Within ML-HSE06 hybrid DFT, substitutional C on the P site in Be₂Si₂As₃P (C2) (remark: further charges may be stable) is found to have an E_CBM - E(1-/0) of 1.56 eV.
Within ML-HSE06 hybrid DFT, substitutional Si on the N site in 2,5-dithiobiurea (C₂H₆N₄S₂) (C2/c) (remark: further charges may be stable) is found to have an E_CBM - E(1-/0) of 2.04 eV.
Within ML-r2SCAN with HSE06 band edges, substitutional Mo on the Re site in ReLi₅O₆ (C2/m) (remark: further charges may be stable) is found to have an E_CBM - E(1-/0) of 2.33 eV.
Within ML-HSE06 hybrid DFT, substitutional I on the P site in chalcopyrite SnBeP₂ (remark: further charges may be stable) is found to have an E_CBM - E(1-/0) of 0.01 eV.
Substitutional Al on the Si site in CdAg₂SiTeS₃ (Cm) was studied in ML-r2SCAN+rVV10 with HSE06 band edges (remark: further charges may be stable), where its E_CBM - E(1-/0) equals 1.40 eV.
Substitutional N on the O site in DyRbO₂ (R3̄m) was studied in ML-r2SCAN with HSE06 band edges (remark: further charges may be stable; 4f levels left out), where its E_CBM - E(1-/0) equals 2.64 eV.
Within ML-HSE06 hybrid DFT, substitutional Cr on the Lu site in LuSF (P4/nmm) (remark: further charges may be stable) is found to have an E_CBM - E(1-/0) of 0.90 eV.
The S self-interstitial in Sn₃P₂S₈ (P3̄m1) was studied in ML-r2SCAN+rVV10 with HSE06 band edges (remark: further charges may be stable), where its E_CBM - E(1-/0) equals 0.83 eV.
Within ML-HSE06 hybrid DFT, substitutional Rh on the Sb site in Bi₃SbO₇ (P1̄) (remark: further charges may be stable) is found to have an E_CBM - E(1-/0) of 2.78 eV.
Substitutional Cu on the O site in Y₄GeO₈ (Pnma) was studied in ML-r2SCAN with HSE06 band edges (remark: further charges may be stable), where its E_CBM - E(1-/0) equals 1.51 eV.
Within ML-r2SCAN+rVV10 with HSE06 band edges, antisite Ba on the Tl sublattice in TlBa₃Se₄Br (I4/mcm) (remark: further charges may be stable) is found to have an E_CBM - E(1-/0) of 1.61 eV.
Li on Zn's site in ZnSe (P63mc) was studied in ML-r2SCAN+rVV10 with HSE06 band edges (remark: further charges may be stable), where its E_CBM - E(1-/0) equals 2.39 eV.
Substitutional Ga on the Si site in beta-iron disilicide was studied in ML-r2SCAN with HSE06 band edges (remark: further charges may be stable), where its E_CBM - E(1-/0) equals 1.42 eV.
Substitutional vanadium on the Ti site in Ti₃GeO₈ (C222) was studied in ML-r2SCAN with HSE06 band edges (remark: further charges may be stable), where its E_CBM - E(1-/0) equals 0.98 eV.
Within ML-DD-RSH-CAM, S in an interstitial position in potassium bifluoride (KHF₂) (I4/mcm) (remark: further charges may be stable) is found to have an E_CBM - E(1-/0) of 3.77 eV.
Substitutional N on the Se site in indium monoselenide (InSe) (P6₃/mmc) was studied in ML-r2SCAN+rVV10 with HSE06 band edges (remark: further charges may be stable), where its E_CBM - E(1-/0) equals 0.83 eV.
Er on W's site in WMoS4 (P-6m2) was studied in ML-r2SCAN+rVV10 with HSE06 band edges (remark: further charges may be stable; 4f levels left out), where its E_CBM - E(1-/0) equals 1.29 eV.
Within ML-HSE06 hybrid DFT, substitutional As on the Cr site in Ag₁₇CrK₃₆Sb₁₈ (P1̄) (remark: further charges may be stable) is found to have an E_CBM - E(1-/0) of 0.35 eV.
Antisite Ag on the Cd sublattice in TiCdLiAgTe₄ (I4̄) was studied in ML-HSE06 hybrid DFT (remark: further charges may be stable), where its E_CBM - E(1-/0) equals 1.52 eV.
Within ML-r2SCAN with HSE06 band edges, Al on Ge's site in GeO2 (P3121) (remark: further charges may be stable) is found to have an E_CBM - E(1-/0) of 3.74 eV.
A Ba-site vacancy in NpBaRbS₄ (I4mm) was studied in ML-HSE06 hybrid DFT (remark: further charges may be stable), where its E_CBM - E(1-/0) equals 1.07 eV.
Within ML-r2SCAN with HSE06 band edges, substitutional F on the S site in SbIrS (P2₁3) (remark: further charges may be stable) is found to have an E_CBM - E(1-/0) of 0.32 eV.
Sb on Ge's site in RuGe (P213) was studied in ML-r2SCAN with HSE06 band edges (remark: further charges may be stable), where its E_CBM - E(1-/0) equals 0.08 eV.
Interstitial H in SrY2S4 (Cmcm) was studied in ML-HSE06 hybrid DFT (remark: further charges may be stable), where its E_CBM - E(1-/0) equals 0.03 eV.
Within ML-DD-RSH-CAM, Bi vacancy in Y3Au3Bi4 (I-43d) (remark: further charges may be stable) is found to have an E_CBM - E(1-/0) of 0.12 eV.
Substitutional Li on the Sr site in strontium phosphide (Sr₃P₂) (Ia3̄) was studied in ML-r2SCAN with HSE06 band edges (remark: further charges may be stable), where its E_CBM - E(1-/0) equals 1.42 eV.
Within ML-DD-RSH-CAM, Se on Ga's site in Ga2GeSe (I-42d) (remark: further charges may be stable) is found to have an E_CBM - E(1-/0) of 0.72 eV.
Substitutional Ni on the Ta site in Ta₃Na₄SbO₁₂ (R3) was studied in ML-HSE06 hybrid DFT (remark: further charges may be stable), where its E_CBM - E(1-/0) equals 3.45 eV.
Within ML-HSE06 hybrid DFT, substitutional C on the O site in Sn₂CaO₅ (Cmcm) (remark: further charges may be stable) is found to have an E_CBM - E(1-/0) of 0.74 eV.
Substitutional Li on the Cd site in cadmium telluride (CdTe) (F4̄3m) was studied in ML-r2SCAN+rVV10 with HSE06 band edges (remark: further charges may be stable), where its E_CBM - E(1-/0) equals 1.53 eV.
Substitutional Pb on the Bi site in Bi₂NdO₄Br (P4/mmm) was studied in ML-HSE06 hybrid DFT (remark: further charges may be stable; 4f levels left out), where its E_CBM - E(1-/0) equals 1.60 eV.
Within ML-r2SCAN with HSE06 band edges, the O self-interstitial in SrAl₂O₇B₂ (R32) (remark: further charges may be stable) is found to have an E_CBM - E(1-/0) of 3.34 eV.